crystal	space group	system	theory	remark	result
Ba4PdAg2	C2/m	-	ML-r2SCAN	-	ε_2^inter(1.25 eV) 19.7
Y3Mg2V3O14	Pmma	-	ML-r²SCAN+U	-	ΔE to next VB (same spin) 0.000 eV
amorphous Hf65B35 at 2.430 g/cm³	-	-	ML-r²SCAN+rVV10	a learned potential made the glass; the potential biases the coordination	average CN 8.2
germanium ditelluride (GeTe2)	I41/a	-	ML-r²SCAN+rVV10	-	crystal density 5.20 g cm⁻³
C13H9Os3O6S2	P-1	-	ML-r²SCAN+rVV10 shifted to the HSE06 gap	-	predicted E_onset − E_g 0.063 eV
Ba12Si2Te11S3	F-43m	for T = 300 K	ML-r2SCAN	-	lattice thermal diffusivity α_L 0.96 mm²/s
Rb2SrSnTe4	I-42m	-	ML-r2SCAN	-	α_e 1.53
C4H9O3ReS	P63mc	-	ML-r²SCAN+rVV10 shifted to the HSE06 gap	-	lowest photon energy with direct absorption coefficient α_dir ≥ 10 μm⁻¹ 4.29 eV
Pt2SrSi	Pmmn	-	ML-r2SCAN	-	R at λ = 650 nm 57.4 %
Nb4C3	C2/m	-	ML-r2SCAN	-	quasi-static Q_LSPR (−ε_1/ε_2) at 633 nm 0.01
Sr4Bi3MnO12	Im-3m	-	ML-r2SCAN	-	DOS(E_F) (with SOC) 0.102 per eV per atom
MgSr4O5	C2/m	for T = 300 K	ML-r²SCAN+U	-	lattice thermal conductivity 2.58 W/mK